Properties predicted by machine learning for known or invented materials (not first-principles results).

ML-r²SCAN run on rhodium in nickel at 550 K finished: grain boundary segregation free energy = -0.25 eV
ML-r²SCAN run on rhenium in copper at 750 K finished: grain boundary segregation free energy = -0.26 eV
ML-r²SCAN run on iodine in tungsten at 700 K finished: grain boundary segregation free energy = -2.35 eV
ML-r²SCAN run on Be in Cu at 750 K finished: grain boundary segregation free energy = -0.40 eV
ML-r²SCAN run on yttrium in copper at 750 K finished: grain boundary segregation free energy = -1.42 eV
ML-r²SCAN run on potassium in titanium at 800 K finished: grain boundary segregation free energy = -0.49 eV
ML-r²SCAN run on Te in Pd at 750 K finished: grain boundary segregation free energy = -0.51 eV
ML-r²SCAN run on Zn in Mo at 600 K finished: grain boundary segregation free energy = -0.55 eV
ML-r²SCAN run on sodium in gold at 750 K finished: grain boundary segregation free energy = -0.22 eV
ML-r²SCAN run on arsenic in palladium at 800 K finished: grain boundary segregation free energy = -0.63 eV
ML-r²SCAN run on Cd in Al at 900 K finished: grain boundary segregation free energy = -0.37 eV
ML-r²SCAN run on palladium in cobalt at 550 K finished: grain boundary segregation free energy = -0.31 eV